Compound	Symmetry	Functional	Result
RhCr5V6	#71	ML-r2SCAN meta-GGA	Drude plasma frequency calculated with r2SCAN 4.6 eV
Pd2Cu6Mo	#12	ML-r2SCAN meta-GGA	plasma energy 3.6 eV
Au3CuAl2Ti8Ba	#123	ML-r2SCAN meta-GGA	plasma energy 2.6 eV
LaSr2Te3	#12	ML-r2SCAN+rVV10	plasma energy 2.9 eV
Ru6Pt7	R-3m	ML-r2SCAN, from the Fermi surface	average plasma frequency ωp 4.7 eV
PtWV6	#65	ML-r2SCAN meta-GGA	plasma energy 4.4 eV
RhCo2Cr2Sc	#123	ML-r2SCAN meta-GGA	plasma energy 3.1 eV
CrHfGe	#189	ML-r2SCAN meta-GGA	plasma energy 2.6 eV
Ga2Ti6Si	#189	ML-r2SCAN meta-GGA	plasma energy 2.6 eV
PdGa3Zn5Ca4	#174	ML-r2SCAN meta-GGA	plasma energy 3.8 eV
Ca4ScNiAgPd4	Fdd2	ML-r2SCAN meta-GGA	plasma energy 2.9 eV
UPt7Hg2	C2/m	ML-r2SCAN meta-GGA	plasma energy 2.9 eV
PtRh3Co12	#229	ML-r2SCAN meta-GGA	plasma energy 5.8 eV
PdCrNbTa	#216	ML-r2SCAN meta-GGA	plasma energy 4.2 eV
Rh4Ge3P	#6	ML-r2SCAN meta-GGA	plasma energy 3.4 eV
Ru5Sc4Y	#123	ML-r2SCAN meta-GGA	plasma energy 6.6 eV
Pt4Mg5Ge	#123	ML-r2SCAN meta-GGA	plasma energy 6.6 eV
AuHoGe	#62	ML-r2SCAN meta-GGA	plasma energy 1.5 eV
Sc2Be2Mg	#127	ML-r2SCAN meta-GGA	plasma energy 3.4 eV
AuMnTe4	#14	ML-r2SCAN meta-GGA	plasma energy 2.3 eV
CrV2Te3Se	Cm	ML-r2SCAN meta-GGA	plasma energy 0.9 eV
RhFe2Ti3	#123	ML-r2SCAN meta-GGA	plasma energy 4.2 eV
InPtBa2	#11	ML-r2SCAN meta-GGA	plasma energy 2.7 eV
AlCuY2	#225	ML-r2SCAN meta-GGA	plasma energy 3.4 eV